{"compound": "YV31C31H", "space_group": "C2/m", "system": "neutral V vacancy, V-rich", "method": "ML-DFT (r2SCAN)", "defect formation energy [eV]": 2.96}
{"compound": "SrO₂(001)/Ta₃N₅(110) junction", "method": "ML-r²SCAN+rVV10 with HSE06 band edges", "valence offset (film less substrate) [eV]": -0.91}
{"compound": "orthorhombic SrCuPt₂O₆", "space_group": "No. 65", "system": "(010) surface plane, from the bulk band edges", "method": "ML-r²SCAN+rVV10", "ionization energy [eV]": 4.52}
{"compound": "TaNb2Ge", "space_group": "I-4", "system": "(210) surface", "method": "ML-RPBE", "adsorption energy of H by RPBE [eV]": -1.01}
{"compound": "triclinic ZnP₆F₂", "space_group": "No. 2", "system": "(011) surface plane, from the bulk band edges", "method": "ML-hybrid DFT (HSE06)", "ionization energy [eV]": 6.10}
{"compound": "film of PtGa₂ on Cd₂SeTe(001)", "method": "ML-DFT (r2SCAN)", "interface energy [J/m²]": 0.72}
{"compound": "a-GaGeAsSeS (atomic ratio Ga:Ge:As:Se:S = 14:14:19:25:28)", "method": "ML-r²SCAN+D3", "remark": "a learned potential made the glass", "formation energy [eV/atom]": -0.29}
{"compound": "Lu2HgSiO6", "space_group": "P21/c", "system": "at 300 K", "method": "ML-DFT (r2SCAN)", "isotopically pure lattice thermal conductivity [W/(m K)]": 3.3}